Estimated by a model fitted to DFT

Within surrogate r2SCAN, Zn migration by the interstitial mechanism in ZrO2 (space group P21/c) (monoclinic, charge 0) is found to have a migration barrier of 2.14 eV.